crystal, space group, method, interband ε2 (0.75 eV)
ScHf2S4, C2/m, ML-r2SCAN+rVV10, 19.8
Cu2In3Mg2S2N3, #160, ML-DFT (r2SCAN), 2.56
Pd5PtAs4, #12, ML-DFT (r2SCAN), 60
Ca2Ge2Sb, P4/mbm, ML-r2SCAN+rVV10, 21.7
SnAlRh6, #200, ML-DFT (r2SCAN), 61
La2Ga5Ir, Pbam, ML-DFT (r2SCAN), 46.7
RhPt5Ir3Nb3, #150, ML-DFT (r2SCAN), 50.7
Ag5Ir4Ga4, P4/mmm, ML-DFT (r2SCAN), 42.6